Estimated by a model fitted to DFT

surrogate DFT-HSE06 gives a Ni interstitial complexed with a Br substitutional on F in calcium fluoride in Fm-3m, No. 225 a binding energy (positive if they attract) (Br_F(+1) + Ni_i(+2) → Br_F–Ni_i(+3)) of -0.03 eV.

ML-DFT-HSE06 gives a F interstitial complexed with a Mg substitutional on Mo in 2H-molybdenum disulfide a binding energy (positive if they attract) (Mg_Mo(0) + F_i(-1) → Mg_Mo–F_i(-1)) of 0.93 eV.

ML-predicted DFT-HSE06 predicts that a Sc substitutional on Si complexed with a Sb substitutional on Si in hafnon (hafnium silicate) has a binding energy (positive if they attract) (Sb_Si(+1) + Sc_Si(-1) → Sb_Si–Sc_Si(0)) of 0.3 eV.

ML-predicted DFT-HSE06 gives Nb on Ga's site next to Se on As's site in zinc-blende GaAs in F-43m a binding energy (positive if they attract) (Nb_Ga(+1) + Se_As(+1) → Nb_Ga–Se_As(+2)) of -0.23 eV.